ML-DFT (r2SCAN) predicts that Se4AuAlC2 (space group P-6m2) has a κL,min of 0.470 W/m·K.

ML-r²SCAN+rVV10 gives In2GeAs4 (space group C2/m) a κL,min of 0.559 W/m·K.

ML-DFT (r2SCAN) predicts that GaPdIr2 (space group P4/mmm) (remark: probably metallic, and in good metals electrons carry most of the heat) has a κL,min of 0.91 W/m·K.

ML-r²SCAN+rVV10 predicts that Ca2Au2Hg (space group P4/mbm) (remark: probably metallic, and in good metals electrons carry most of the heat) has a κL,min of 0.398 W/m·K.

ML-r²SCAN+rVV10 predicts that C8H10BLiN10 (space group P-1) has a κL,min of 1.01 W/m·K.

ML-DFT (r2SCAN) gives Lu4B3C4 (space group C2/m) (remark: probably metallic, and in good metals electrons carry most of the heat) a κL,min of 1.09 W/m·K.

ML-DFT (r2SCAN) predicts that Mn2Pr (space group Fd-3m) (remark: probably metallic, and in good metals electrons carry most of the heat) has a κL,min of 0.609 W/m·K.

ML-DFT (r2SCAN) predicts that Cd6SiP9Ru2 (space group P1) (remark: probably metallic, and in good metals electrons carry most of the heat) has a κL,min of 0.749 W/m·K.

ML-r²SCAN+U gives Al15Fe9O32 (space group C2) a κL,min of 2.17 W/m·K.

ML-DFT (r2SCAN) predicts that Ga2Ni9Sb (space group P4/mmm) (remark: probably metallic, and in good metals electrons carry most of the heat) has a κL,min of 1.33 W/m·K.

ML-DFT (r2SCAN) gives La2Au4GaGe3 (space group P-4m2) (remark: probably metallic, and in good metals electrons carry most of the heat) a κL,min of 0.541 W/m·K.

ML-DFT (r2SCAN) predicts that AlZnTa4 (space group P4/mmm) (remark: probably metallic, and in good metals electrons carry most of the heat) has a κL,min of 0.798 W/m·K.

ML-DFT (r2SCAN) predicts that Mg4IrPtGe2 (space group P-6m2) (remark: probably metallic, and in good metals electrons carry most of the heat) has a κL,min of 0.90 W/m·K.

ML-DFT (r2SCAN) gives Ir7Ti6O16 (space group Fm-3m) (remark: probably metallic, and in good metals electrons carry most of the heat) a κL,min of 1.27 W/m·K.

ML-DFT (r2SCAN) predicts that AlZn4Ba5 (space group P4/mmm) (remark: probably metallic, and in good metals electrons carry most of the heat) has a κL,min of 0.358 W/m·K.

ML-r²SCAN+U gives Sr4MgNi3Si8O24 (space group C2) a κL,min of 1.63 W/m·K.